Rough figures, taken from calculations and perturbed at random.

The binding energy Eb for neutral pair from neutral constituents (positive = bound) for Ni_{i}–Al_{Si} in c-Si, according to approximate HSE, is 0.5 eV.
The partitioning energy (bulk Al0.25Ga0.75As minus bulk GaAs) obtained with approximate HSE for In replacing Al or Ga at the interface of Al0.25Ga0.75As grown on GaAs(001) (at a coverage of 1.56 × 10¹⁴ atoms cm⁻²) is about 0.03 eV.
[approximate HSE] The transition level ε(0/+1) measured from the VBM for Zn_{Al}–Y_{Al} in w-AlN is about 0.3 eV.
Approximate HSE | H hopping between interstitial positions in zinc-blende BN (F-43m, +1 charge state) | 3D migration energy barrier Em | about 0.21 eV
Estimated upper-bound migration barrier for 3D percolation for He migration by the interstitial mechanism in TaN (P-6m2, WC-type) (approximate r²SCAN): about 2.1 eV.
If approximate r2SCAN with HSE06 band edges is used for α-FeSi2 on top of Si (111), with segregated P (remark: this method failed its lab check), the resulting Schottky barrier Φn is about 1.3 eV.
Note on vacancy-mediated vanadium diffusion on the Pt sublattice in fcc Pt (Fm-3m) (remark: In r2SCAN the guest polarises the host, so that the supercell has 14 Bohr magnetons at the lowest form, and 4 at the saddle): E_f^vac with approximate r²SCAN is about 0.0 eV.
Within the approximate HSE approximation, the (0 0 1) in-plane migration barrier for Ta hopping between interstitial positions in wurtzite GaN (P63mc, +2 charge state, unpaired electrons: 1) takes the value about 1.19 eV.
Estimated 3D migration energy barrier Em for In hopping between interstitial positions in wurtzite BeO (P63mc, +1 charge state) (approximate r²SCAN): 2.62 eV.
For the interface segregation energy with respect to a bulk-like site in Si0.25Ge0.75 for the Ge/Si0.25Ge0.75(001) heterojunction with Cu incorporated interstitially at the interface (at a coverage of 1.59 × 10¹⁴ atoms cm⁻²) (remark: another sort of site lies lower; the alloy is an ordered stand-in), the approximate r²SCAN value is about 0.0 eV.
Based on approximate HSE, the 3D migration energy barrier Em for Sc migration by the vacancy mechanism in In2O3 (Ia-3, bixbyite, on In's site, paired with a vacancy of In, charge -3) is estimated at about 2.3 eV.
Estimated energy change on moving the impurity from bulk germanium to the interface for Sn in place of Ge or Si at the interface of Ge on Si0.25Ge0.75(001) (0.79×10¹⁴ per cm²) (remark: the alloy is an ordered stand-in) (approximate r²SCAN): about 0.04 eV.
Property: E(impurity in GaP) − E(impurity in Si); system: Cu_i at the GaP/Si(001) heterointerface (at a coverage of 1.69 × 10¹⁴ atoms cm⁻²); approximate HSE value: about 0.55 eV.
